| Formula | Method | Remark | Effective work function [eV] |
|---|---|---|---|
| Au3Pt on amorphous Al2O3 | ML-DFT (r2SCAN) | a learned potential made the glass; this method failed a lab check | 5.2 |
| HfO2 with a crystalline Zr3W overlayer, with 2 interfacial O atoms per nm² | ML-DFT (r2SCAN) | a learned potential made the glass; this method failed a lab check | 3.6 |
| ZrO2 with a crystalline Nb3Pb overlayer | ML-DFT (r2SCAN) | a learned potential made the glass; this method failed a lab check | 3.8 |
| HfO2 with a Lu3Mo overlayer | ML-DFT (r2SCAN) | a learned potential made the glass; this method failed a lab check | 3.3 |